# Learned estimates of DFT results for materials that may not exist (not simulated directly)

Formula & Symmetry & Case & Theory & Remark & Result \\
\hline
Y$_{4}$GeO$_{8}$(013) surface & Pnma, No. 62 & from the bulk band edges & ML-DFT-HSE06 & - & ionization potential 6.65 eV \\
a-ZrO$_{2}$–crystalline CrZr interface, with 4.5 O/nm² at the interface & - & - & ML-DFT-r2SCAN & a learned potential made the glass; this method failed a lab check & WF_eff 3.53 eV \\
interface between zinc and AlGaAs$_{2}$(001) & - & - & ML-DFT-r2SCAN & - & interfacial energy 0.59 J/m2 \\
a-SiO$_{2}$/a-HfO$_{2}$ interface with Mo–Pa oxide interlayer (cation ratio 75:25) & - & - & ML-DFT-r2SCAN & a learned potential made the glass; this method failed a lab check; the HfO2 is largely crystalline & ΔV$_{T}$ -0.256 V \\
RbNa$_{8}$Hg$_{4}$(105) surface & I4/mmm, No. 139 & - & ML-DFT-r2SCAN & - & DFT-r2SCAN adsorption energy of atomic chlorine -2.42 eV \\
gallium nitride/MgZnO (Mg content 18.75%) heterojunction, pseudomorphic on Mg$_{0.375}$Zn$_{0.625}$O(0001) & - & - & ML-HSE06 with spin–orbit coupling & this method failed a lab check & hole barrier from GaN into Mg$_{0.1875}$Zn$_{0.8125}$O 0.14 eV \\
amorphous titanium aluminum oxynitride (Ti$_{0.8}$Al$_{0.2}$O$_{1.312}$N$_{0.392}$) & - & - & ML-r2SCAN+rVV10 & a learned potential made the glass & material density 3.93 g/cm3 \\
β-Al$_{0.75}$In$_{0.5}$Ga$_{0.75}$O$_{3}$/β-Al$_{1.25}$In$_{0.5}$Ga$_{0.25}$O$_{3}$ heterojunction, pseudomorphic on β-Al$_{1.25}$Ga$_{0.75}$O$_{3}$(001) & - & - & an ML model of a dielectric-dependent hybrid with spin–orbit coupling & this method failed a lab check & electron barrier from β-Al$_{0.75}$In$_{0.5}$Ga$_{0.75}$O$_{3}$ into β-Al$_{1.25}$In$_{0.5}$Ga$_{0.25}$O$_{3}$ 0.44 eV \\
BaCdSe$_{2}$O$_{8}$ & R3c, No. 161 & - & ML-TASK & - & predicted energy band gap 4.84 eV \\
Pd$_{3}$V$_{2}$Se$_{8}$ & Pbam, No. 55 & - & ML-DFT-r2SCAN & - & total (electronic + ionic) dielectric constant 16.0 \\
Sr$_{2}$Ca$_{2}$GeTe$_{2}$ & Fdd2, No. 43 & - & ML-r2SCAN and r2SCAN+rVV10 & - & total (electronic + ionic) dielectric constant 16.7 \\
K$_{3}$NaLi$_{8}$Y$_{4}$I$_{24}$ & Pmmn, No. 59 & - & ML-DFT-r2SCAN & - & high-frequency dielectric constant ε$_{∞}$ 3.53 \\